# Properties predicted by machine learning for known or invented materials

1. single-layer WSSe (S side down) in contact with Co(0001): ML-r2SCAN+rVV10 unrelaxed interfacial cleavage energy 1.12 J/m^2
2. single-layer BiOBr in contact with Rh(100): ML-r2SCAN+rVV10 unrelaxed interfacial cleavage energy 0.76 J/m^2